Output of a DFT surrogate for known or invented materials (not calculations).

RhTh5 in Cmmm, No. 65 by ML-DFT-r2SCAN → Debye temperature 179 K